ML estimates for materials that may not exist:

formula & symmetry & theory & work function Φ [eV] \\
\hline
Ca₂PtP(100) surface & Amm2 & ML-r2SCAN & 2.36 \\
LaMn₂Si₂(001) surface & I4/mmm & ML-r2SCAN & 2.18 \\
FeCoSi₂(100) surface & P2₁ & ML-r2SCAN & 4.63 \\
V₄MoIr₅(212) surface & P4/mmm & ML-r2SCAN & 4.52 \\